Calculated results with some random noise added

We ran approximate HSE06 on Ba on Hf's site next to a vacancy of O in monoclinic HfO2 [P21/c] (remark: at or just beyond a band edge in HSE06) and found that its transition level (3-/4-) above Ev is 5.78 eV.